{"formula": "GeP2Se6", "sg": "Fdd2", "case": "(010) surface", "xc": "ML-DFT (r2SCAN)", "ionization energy [eV]": 5.86}
{"formula": "GaHfF7", "sg": "Pbcm", "xc": "ML-r²SCAN0", "remark": "without LO-TO splitting", "highest zone-center phonon frequency [cm-1]": 726}
{"formula": "Bi₂Cd₃Ga₂HgSe₆", "sg": "Cc", "xc": "ML-r²SCAN+rVV10", "mean electron effective mass [m_e]": 0.162}
{"formula": "Au₂BaGeS₄", "sg": "Pban", "case": "(011) facet", "xc": "ML-DFT (r2SCAN)", "surface energy [J/m2]": 0.29}